1. amorphous Zr0.7Sn0.3O2 on 4H-SiC: ML-r²SCAN with hybrid band edges (remark: a learned potential made the glass; this method failed a lab check) conduction band offset (Zr<sub>0.7</sub>Sn<sub>0.3</sub>O<sub>2</sub> relative to 4H-SiC) -0.29 eV
2. amorphous Al0.7Sr0.3O1.35 on 4H-SiC: ML-r²SCAN with hybrid band edges (remark: a learned potential made the glass; this method failed a lab check) conduction band offset (Al<sub>0.7</sub>Sr<sub>0.3</sub>O<sub>1.35</sub> relative to 4H-SiC) 0.79 eV
3. Ge covered by Ti<sub>0.7</sub>Al<sub>0.3</sub>O<sub>1.85</sub>: ML-r²SCAN with hybrid band edges (remark: a learned potential made the glass; this method failed a lab check) conduction band offset (Ti<sub>0.7</sub>Al<sub>0.3</sub>O<sub>1.85</sub> relative to Ge) 1.35 eV
4. amorphous Ti2Nd2O7 on 4H-SiC: ML-r²SCAN with hybrid band edges (remark: a learned potential made the glass; this method failed a lab check; 4f levels left out) conduction band offset (Ti<sub>2</sub>Nd<sub>2</sub>O<sub>7</sub> relative to 4H-SiC) -0.09 eV
5. amorphous Pr0.8Nb0.2O1.7 on Ge: ML-r²SCAN with hybrid band edges (remark: a learned potential made the glass; this method failed a lab check; 4f levels left out) conduction band offset (Pr<sub>0.8</sub>Nb<sub>0.2</sub>O<sub>1.7</sub> relative to Ge) 2.50 eV
6. InAs covered by Si<sub>0.8</sub>In<sub>0.2</sub>O<sub>1.9</sub>: ML-r²SCAN with hybrid band edges (remark: a learned potential made the glass; this method failed a lab check) conduction band offset (Si<sub>0.8</sub>In<sub>0.2</sub>O<sub>1.9</sub> relative to InAs) 3.30 eV
7. GaN covered by Be<sub>0.9</sub>Hf<sub>0.1</sub>O<sub>1.1</sub>: ML-r²SCAN with hybrid band edges (remark: a learned potential made the glass; this method failed a lab check) conduction band offset (Be<sub>0.9</sub>Hf<sub>0.1</sub>O<sub>1.1</sub> relative to GaN) 2.84 eV
8. 1L-WSe<sub>2</sub> covered by Si<sub>0.8</sub>Al<sub>0.2</sub>N<sub>1.27</sub>: ML-r²SCAN with hybrid band edges (remark: a learned potential made the glass; this method failed a lab check) conduction band offset (Si<sub>0.8</sub>Al<sub>0.2</sub>N<sub>1.27</sub> relative to WSe<sub>2</sub>) 1.16 eV